# Machine-learning estimates (not first-principles results)

We ran ML-r2SCAN meta-GGA on Mo2ScSnC (space group No. 123) and found that its Debye temperature is 446 K.
We ran ML-r²SCAN+rVV10 and r²SCAN on BeSrTeSe (space group R3m) and found that its magnitude of the hydrostatic piezoelectric coefficient dh is 1.3 pC/N.
We ran ML-r2SCAN meta-GGA on Ti4GeC2As (space group No. 187) and found that its Poisson's ratio is 0.23.
We ran ML-r2SCAN meta-GGA on Cu5NGe (space group No. 123) and found that its absorption cross section per unit volume of a small sphere in water from 700 to 1350 nm is 8.0 μm²/μm³.